Estimated by a model fitted to DFT

Within ML-HSE06, Sn on Zn's site next to interstitial Ni in zinc-blende ZnS is found to have a binding energy of the complex formed via Sn_Zn(0) + Ni_i(0) → Sn_Zn–Ni_i(0) of 0.53 eV.
Within ML-predicted HSE06, Fe substituting for Ga next to La replacing a Ga atom in monoclinic Ga2O3 (remark: shallow levels aren't counted) is found to have a +1/0 charge-state transition energy above the VBM of 0.86 eV.
Zr occupying one Si site immediately neighbouring a single O atom replacing N in β-Si3N4 was studied in surrogate HSE06 (remark: shallow levels aren't counted), where its ε(-1/-3) − E_V equals 4.64 eV.
P substituting for Si as a nearest neighbour of a single C interstitial in zinc-blende SiGe (an ordered alloy) was studied in surrogate HSE06 (remark: shallow levels aren't counted), where its ε(0/-1) referenced to the valence band edge equals 0.63 eV.
Within surrogate r2SCAN, Fe atom at an interstitial site [+2] in polar orthorhombic HfO2 is found to have a migration barrier of 2.69 eV.
The H_i-Li_i pair in alpha-quartz SiO2 was studied in ML-HSE06, where its neutral complex dissociation energy equals 4.66 eV.
Within surrogate r2SCAN, I migration by the vacancy mechanism in InP (F-43m) (zinc-blende, on P's site, paired with a vacancy of P, charge -1) is found to have a migration barrier of 2.57 eV.
Zr migration by the interstitial mechanism in BAs (F-43m) (zinc-blende, charge +2) was studied in ML-HSE06, where its migration enthalpy equals 2.5 eV.